1. Sr2LiCuF12 (space group Pbca): ML-DFT-r2SCAN E_form -2.49 eV per atom